{"formula": "O-terminated diamond(001) with a Ni₂B overlayer", "xc": "ML-r2SCAN", "interface energy [J/m²]": -0.88}
{"formula": "Ga on O-terminated diamond(110)", "xc": "ML-r2SCAN", "interface energy [J/m²]": -0.90}
{"formula": "Si(110) with a TiCu overlayer", "xc": "ML-r2SCAN", "interface energy [J/m²]": -0.30}
{"formula": "GaSb(110) with a Hf₂Si overlayer", "xc": "ML-r2SCAN", "interface energy [J/m²]": 0.97}
{"formula": "AlN(0001̄) with a Eu overlayer", "xc": "ML-r2SCAN", "interface energy [J/m²]": 1.08}
{"formula": "diamond(001) with a MgLa overlayer", "xc": "ML-r2SCAN", "interface energy [J/m²]": 2.75}
{"formula": "4H-SiC(0001̄) with a Hf₂Si overlayer", "xc": "ML-r2SCAN", "interface energy [J/m²]": 1.67}
{"formula": "InP(001) with an ErZn₁₂ overlayer", "xc": "ML-r2SCAN", "interface energy [J/m²]": 0.51}
{"formula": "Si(110) with a Ta₂B overlayer, with segregated Te", "xc": "ML-r2SCAN", "interface energy [J/m²]": 1.26}
{"formula": "Ge(111) with an ErS overlayer", "xc": "ML-r2SCAN", "interface energy [J/m²]": 0.40}
{"formula": "AuIn2 on In2AsP(110)", "xc": "ML-r2SCAN", "interface energy [J/m²]": 0.69}
{"formula": "ZnS(001) with a LaRh₃ overlayer", "xc": "ML-r2SCAN", "interface energy [J/m²]": -0.77}